Approximate values from a learned model for materials that may not exist:

Ac1 F1 O1 (0001) (R-3m) was studied in ML-r2SCAN+rVV10, where its surface energy equals 0.58 J m-2.
Cr6 Ge2 N1 (111) (Fm-3m) was studied in ML-DFT (r2SCAN), where its surface energy equals 1.53 J m-2.
Within ML-r2SCAN+rVV10, Lu1 Pa1 S2 (01-12) (R-3m) is found to have a surface energy of 1.28 J m-2.
Within ML-DFT (r2SCAN), Cu1 Eu2 O4 (131) (Cmce) is found to have a surface energy of 1.10 J m-2.
Ac1 Rh2 Si2 (100) (P21/c) was studied in ML-DFT (r2SCAN), where its surface energy equals 1.32 J m-2.
Within ML-r2SCAN+rVV10, the (20-21) surface of Ta2AlB (P63/mmc) is found to have a surface energy of 2.91 J m-2.
Ca2 K1 Nb3 O10 (10-2) (P21/m) was studied in ML-DFT (r2SCAN), where its surface energy equals 0.71 J m-2.
Within ML-DFT (r2SCAN), the (110) surface of TcIrSi3 (Pna21) is found to have a surface energy of 1.86 J m-2.